Estimated by a model fitted to DFT

Formula, Theory, Remark, Result
tetragonal NbPd₃(112) on top of cubic HfW₂(110), ML-estimated r2SCAN+rVV10, -, separation work 4.41 J/m2
cubic ScNi₂(111) on top of orthorhombic PtGe₂(110), ML-estimated r2SCAN+rVV10, -, separation work 3.21 J/m2
monoclinic Hf₂Te(001) on top of hexagonal ZrB₂(101̄1), ML-estimated r2SCAN+rVV10, -, separation work 1.82 J/m2
rhombohedral RbHoO₂(0001) on top of rhombohedral MgAl₂Se₄(0001), ML-estimated r2SCAN+rVV10, -, separation work 0.2 J/m2
Au(111) deposited on N-terminated antiperovskite-structured Ti₃AlN(111), ML-estimated r2SCAN+rVV10, "this method has passed no lab check, and failed one on pairs that react", ideal work of separation (W_sep) 2.23 J/m2
cubic SrMg(110) on top of cubic YNi₂(110), ML-estimated r2SCAN+rVV10, -, separation work 2.25 J/m2
cubic NiMnSb(110) on top of orthorhombic CoB(001), ML-estimated r2SCAN+rVV10, -, separation work 3.12 J/m2
rhombohedral LaCuO₃(112̄0) on top of cubic Nb(110), ML-estimated r2SCAN+rVV10, -, separation work 5.93 J/m2
monoclinic Ni₃Sn₄(100) on top of cubic YSe(100), ML-estimated r2SCAN+rVV10, -, separation work 1.92 J/m2
cubic Nb(100) on top of tetragonal TaRu(111), ML-estimated r2SCAN+rVV10, -, separation work 4.71 J/m2
P6/mmm YCu5(10-10) on Pmn21 Cu2MgSiSe4(010), ML-estimated r2SCAN+rVV10, this method failed a lab check: work of separation, separation work 1.34 J/m2
Fm-3m LiCl(100) on C2/c Ba2ZnO3(001), ML-estimated r2SCAN+rVV10, -, separation work 0.64 J/m2
tetragonal Ca₄As₂O(001) on top of cubic GaSb(110), ML-estimated r2SCAN+rVV10, -, separation work 0.46 J/m2
cubic Ag(111) on top of tetragonal InGaSb₂(100) [zincblende (110)], ML-estimated r2SCAN+rVV10, this method failed a lab check: work of separation, separation work 1.15 J/m2
hexagonal Ru(101̄0) on top of hexagonal Ru₂B₃(101̄1), ML-estimated r2SCAN+rVV10, -, separation work 5.14 J/m2
hexagonal WN(0001) on top of cubic Nb₃Sn(110), ML-estimated r2SCAN+rVV10, -, separation work 5.89 J/m2
tetragonal PdS(110) on top of cubic CaF₂(110), ML-estimated r2SCAN+rVV10, -, separation work 0.29 J/m2
Fm-3m TaN(100) on I-42m Ag2BaGeS4(001), ML-estimated r2SCAN+rVV10, this method failed a lab check: work of separation, separation work 1.01 J/m2
Ru(0001) on LiF(110) (rock salt structure), ML-estimated r2SCAN+rVV10, this method failed a lab check: a work of adhesion's change between two substrates, ideal work of separation (W_sep) 0.68 J/m2
orthorhombic Co₂Si(100) on top of orthorhombic Ca₂Ge(001), ML-estimated r2SCAN+rVV10, this method failed a lab check: work of separation, separation work 2.24 J/m2
F-43m CuBr(110) on F-43m BeS(110), ML-estimated r2SCAN+rVV10, -, separation work 0.19 J/m2
tetragonal Ti₂N(110) on top of orthorhombic AlInN₂(110) [wurtzite (10-10)], ML-estimated r2SCAN+rVV10, this method failed a lab check: work of separation, separation work 3.05 J/m2
hexagonal YGa₂(101̄1) on top of orthorhombic ZnAs(010), ML-estimated r2SCAN+rVV10, this method failed a lab check: work of separation, separation work 1.52 J/m2
Pb(111) deposited on CuAl2-structured Ni₂B(101), ML-estimated r2SCAN+rVV10, "this method has passed no lab check, and failed one on pairs that react", ideal work of separation (W_sep) 2.4 J/m2